Machine-learning estimates, not calculations

Q: What does ML-predicted r2SCAN+rVV10 give for BeSiN2(010) [Pna2_1]/HgCdO2(11-1) [C2/m]?
A: The work of separation W_sep is 2.4 J/m².

Task: estimate the ML-predicted r2SCAN+rVV10 result for a NiAl(110)/NbN(110) stack (remark: this method has passed no lab check, and failed one on pairs that react).
Answer: work of separation W_sep 2.8 J/m²

Task: estimate the ML-predicted r2SCAN+rVV10 result for BaNbO3(100) [Pm-3m]/Na4OI2(001) [I4/mmm] (remark: this method failed a lab check: work of separation).
Answer: work of separation W_sep 0.4 J/m²

Task: estimate the ML-predicted r2SCAN+rVV10 result for Pt2Si(101) [I4/mmm]/AlInAs2(100) [P-4m2] [zincblende (110)] (remark: this method failed a lab check: work of separation).
Answer: work of separation W_sep 1.5 J/m²

Q: What does ML-predicted r2SCAN+rVV10 give for PtCoO2(01-12) [R-3m]/MgGeAs2(100) [I-42d] (remark: this method failed a lab check: work of separation)?
A: The work of separation W_sep is 1.5 J/m².

Q: What does ML-predicted r2SCAN+rVV10 give for SrTiN2(001) [P4/nmm]/LaAlO3(01-12) [R-3c]?
A: The work of separation W_sep is 1.1 J/m².

Q: What does ML-predicted r2SCAN+rVV10 give for NiSi(011) [Pnma]/TaGe2(10-10) [P6_222]?
A: The work of separation W_sep is 3.4 J/m².

Q: What does ML-predicted r2SCAN+rVV10 give for Co2B(101) [I4/mcm]/W5Si3(100) [I4/mcm]?
A: The work of separation W_sep is 3.1 J/m².